Estimated by a model fitted to DFT

Interstitial germanium diffusion in rhombohedral LiTaO$_3$ (doubly positive) was studied in ML-predicted r2SCAN, where its migration barrier equals 1.55 eV.
Within ML-predicted HSE06, interstitial phosphorus diffusion in rutile TiO$_2$ (singly positive) is found to have a migration barrier of 1.05 eV.
Diffusion of the Si$_{\mathrm{Ca}}$-V$_{\mathrm{Ca}}$ complex in fluorite-type CaF$_2$ (net charge 0) was studied in ML-r2SCAN, where its migration barrier equals 1.99 eV.
Interstitial carbon diffusion in Si (doubly negative) was studied in estimated HSE06, where its migration barrier equals 0.74 eV.
Diffusion of the Mo$_{\mathrm{C}}$-V$_{\mathrm{C}}$ complex in diamond-cubic C (doubly positive) was studied in ML-r2SCAN, where its migration barrier equals 8.77 eV.
Diffusion of the Ti$_{\mathrm{B}}$-V$_{\mathrm{B}}$ complex in zinc-blende BAs (net charge 0) was studied in surrogate HSE06, where its migration barrier equals 4.09 eV.
Interstitial beryllium diffusion in zinc telluride (ZnTe) (doubly positive) was studied in estimated r2SCAN, where its migration barrier equals 0.59 eV.
Diffusion of the N$_{\mathrm{Ru}}$-V$_{\mathrm{Ru}}$ complex in Ru was studied in estimated r2SCAN, where its migration barrier equals 1.67 eV.
Interstitial niobium diffusion in gallium antimonide (GaSb) (triply positive) was studied in ML-predicted HSE06, where its migration barrier equals 1.57 eV.
Within ML-HSE06, interstitial zirconium diffusion in cadmium telluride (CdTe) (net charge +4) is found to have a migration barrier of 1.56 eV.
Interstitial cobalt diffusion in bixbyite In$_2$O$_3$ (singly positive) was studied in surrogate r2SCAN, where its migration barrier equals 0.91 eV.
Within surrogate r2SCAN, diffusion of the As$_{\mathrm{Se}}$-V$_{\mathrm{Se}}$ complex in zinc selenide (ZnSe) (singly positive) is found to have a migration barrier of 1.73 eV.
S migration by the interstitial mechanism in GaAs (space group F-43m) (zinc-blende, charge -2) was studied in ML-predicted r2SCAN, where its migration barrier equals 1.08 eV.
Within estimated r2SCAN, diffusion of the Zr$_{\mathrm{Si}}$-V$_{\mathrm{Si}}$ complex in fluorite-type CoSi$_2$ is found to have a migration barrier of 2.03 eV.
Within ML-estimated r2SCAN, interstitial indium diffusion in cuprite Cu$_2$O (triply positive) is found to have a migration barrier of 0.5 eV.
Diffusion of the Cl$_{\mathrm{O}}$-V$_{\mathrm{O}}$ complex in hexagonal La$_2$O$_3$ (singly positive) was studied in ML-estimated HSE06, where its migration barrier equals 2.76 eV.
Within ML-estimated HSE06, interstitial lutetium diffusion in gallium phosphide (GaP) (singly positive) is found to have a migration barrier of 1.52 eV.
Interstitial boron diffusion in ordered zinc-blende InGaAs$_2$ (triply positive) was studied in ML-predicted r2SCAN, where its migration barrier equals 1.16 eV.
Interstitial arsenic diffusion in zinc-blende ZnS (triply positive) was studied in ML-predicted r2SCAN, where its migration barrier equals 1.18 eV.
Interstitial molybdenum diffusion in orthorhombic Si$_2$N$_2$O (triply positive) was studied in ML-estimated HSE06, where its migration barrier equals 0.93 eV.
Diffusion of the W$_{\mathrm{Sc}}$-V$_{\mathrm{Sc}}$ complex in bixbyite Sc$_2$O$_3$ (net charge 0) was studied in estimated r2SCAN, where its migration barrier equals 3.35 eV.
Au migration by the interstitial mechanism in HfO2 (space group Pca21) (polar orthorhombic, charge +2) was studied in ML-predicted r2SCAN, where its migration barrier equals 1.79 eV.
Interstitial fluorine diffusion in zinc oxide (ZnO) (singly positive) was studied in estimated r2SCAN, where its migration barrier equals 1.36 eV.
Within ML-predicted r2SCAN, S migration by the interstitial mechanism in SnO2 (space group P42/mnm) (rutile, charge 0) is found to have a migration barrier of 0.68 eV.
Within estimated r2SCAN, N migration by the vacancy mechanism in NiSi2 (space group Fm-3m) (fluorite-type, on Ni's site, paired with a vacancy of Ni) is found to have a migration barrier of 2.78 eV.
Interstitial cobalt diffusion in orthorhombic YF$_3$ (triply positive) was studied in estimated HSE06, where its migration barrier equals 1.97 eV.
Within ML-estimated r2SCAN, interstitial arsenic diffusion in magnesium oxide (MgO) (singly positive) is found to have a migration barrier of 1.03 eV.
Within surrogate HSE06, interstitial chromium diffusion in rhombohedral YOF (doubly positive) is found to have a migration barrier of 1.72 eV.
Within ML-estimated HSE06, F migration by the interstitial mechanism in Al2O3 (space group C2/m) (θ-phase, charge +1) is found to have a migration barrier of 1.9 eV.
Within estimated HSE06, interstitial arsenic diffusion in rhombohedral LaAlO$_3$ (singly negative) is found to have a migration barrier of 0.99 eV.
Interstitial zirconium diffusion in aluminum arsenide (AlAs) (doubly positive) was studied in ML-predicted HSE06, where its migration barrier equals 1.97 eV.
Within ML-r2SCAN, Hf migration by the interstitial mechanism in Ge (space group Fd-3m) (diamond-cubic, charge +1) is found to have a migration barrier of 1.77 eV.